Calculated results with some random noise added

Calculations on migration of the Ca_Ga–V_Ga pair in wurtzite gallium nitride (4- charge state) with approximate r²SCAN (remark: The guest and the vacancy have formal charges of one sign, so they may repel, and be kept together only by the definition) yield a migration barrier (within the (0 0 1) plane) of 2.26 eV.
With approximate r²SCAN, we obtain for interstitial cobalt (Coᵢ) diffusion in zinc blende gallium antimonide (1+ charge state, unpaired electrons: 2) (remark: The search reached its limit of time before it had tried every likely hop, so a lower path is likelier than usual) a migration barrier (in all three dimensions) of 0.68 eV.
With approximate HSE06, we obtain for interstitial aluminum (Alᵢ) diffusion in tetragonal tin monoxide (1+ charge state) (remark: r2SCAN's barrier changed by +0.39 eV from the smaller supercell to the larger, so it may not be converged in the cell's size) a migration barrier (within the (0 0 1) plane) of 2.4 eV.
With approximate r²SCAN, we obtain for migration of the Sr_Hf–V_Hf pair in polar orthorhombic hafnium oxide (6- charge state) a migration barrier (along [0 0 1]) of 2.84 eV.
With approximate HSE06, we obtain for interstitial antimony (Sbᵢ) diffusion in bulk 2H-tungsten diselenide (neutral charge state, unpaired electrons: 1) (remark: r2SCAN's barrier changed by -0.13 eV from the smaller supercell to the larger, so it may not be converged in the cell's size) a migration barrier (within the (0 0 1) plane) of 0.23 eV.
With approximate r²SCAN, we obtain for interstitial ruthenium (Ruᵢ) diffusion in hexagonal lanthanum oxide (2+ charge state) (remark: If the spin changes on the way, to 2 unpaired electrons, the barrier in r2SCAN could be as low as 2.71 eV; If the spin changes on the way, to 2 unpaired electrons, the barrier in HSE06 could be as low as 2.69 eV) a migration barrier (within the (0 0 1) plane) of 3.11 eV.
With approximate HSE06, we obtain for migration of the B_Si–V_Si pair in 3C-silicon carbide (neutral charge state, unpaired electrons: 1) a migration barrier (in all three dimensions) of 7.68 eV.
Calculations on interstitial sulfur (Sᵢ) diffusion in rock salt magnesium oxide (neutral charge state) with approximate r²SCAN yield a migration barrier (in all three dimensions) of 1.34 eV.
With approximate r²SCAN, we obtain for Cu migration by the interstitial mechanism in ZrSiO4 (I41/amd) (zircon-type, charge +1) a migration barrier (along [0 0 1]) of 0.17 eV.
With approximate r²SCAN, we obtain for interstitial aluminum (Alᵢ) diffusion in ordered zinc blende InGaAs₂ (3+ charge state) a migration barrier (within the (0 0 1) plane) of 0.55 eV.
Calculations on interstitial chromium (Crᵢ) diffusion in rhombohedral yttrium oxyfluoride (3+ charge state, unpaired electrons: 3) with approximate HSE06 (remark: r2SCAN's barrier changed by +0.56 eV from the smaller supercell to the larger, so it may not be converged in the cell's size; In r2SCAN the search met a form with two or more host atoms on other elements' sites, 2.6 eV under the path's top) yield a migration barrier (within the (0 0 1) plane) of 3.08 eV.